compound & theory & remark & result \\
\hline
amorphous CuO₀.₇₃N₀.₁₈–4H-SiC interface & ML-r2SCAN with hybrid band edges & a learned potential made the glass; this method failed a lab check & conduction band step from 4H-SiC to Cu₁O₀.₇₃N₀.₁₈ -0.42 eV \\
cubic ZnS (110) covered by hexagonal HfB₂ (101̄1), fit 2 & ML-r2SCAN+rVV10 with HSE06 band edges & this method failed a lab check & barrier height ΦBn 1.03 eV \\